Predictions of a model fitted to DFT for real and hypothetical materials (not calculations):

Q: What does ML-RPBE give for a Hf5CoSb2(100) slab in I4/mcm, No. 140?
A: The RPBE-calculated oxygen adsorption energy ΔE_O* is -2.98 eV.

Q: What does ML-RPBE give for a SmIn4C3N(201) slab in C2/m, No. 12?
A: The RPBE-calculated nitrogen adsorption energy ΔE_N* is 0.66 eV.

Task: estimate the ML model of the study of adsorption in HSE06 (starting from r2SCAN's structures) result for a Ta5Se4(110) slab in I4/m, No. 87.
Answer: DFT-HSE06 adsorption energy of atomic fluorine -1.38 eV

Task: estimate the ML-RPBE result for a NbRu4Be(10-11) slab in R3m, No. 160.
Answer: RPBE-calculated oxygen adsorption energy ΔE_O* -1.03 eV

Task: estimate the ML model of the study of adsorption in HSE06+D4 (starting from r2SCAN's structures) result for the (11-20) surface of potassium niobium oxide (KNbO3) in R3c, No. 161.
Answer: E_ads of OH (HSE06+D4) 1.20 eV

Q: What does an ML model of the study of adsorption in HSE06+D4 (starting from r2SCAN+rVV10's structures) give for the (0001) surface of Zr5Sn3Al in P63/mcm?
A: The HSE06+D4 adsorption energy of carbon is 1.21 eV.

Task: estimate the ML model of the study of adsorption in HSE06+D4 (starting from r2SCAN's structures) result for an Os6PtCo(111) slab in Pm-3, No. 200.
Answer: E_ads of H2O (HSE06+D4) -0.79 eV

Q: What does ML-RPBE give for an Au2Eu2CuC3P2(010) slab in Pnma, No. 62?
A: The adsorption energy of CO calculated with the RPBE functional is -0.53 eV.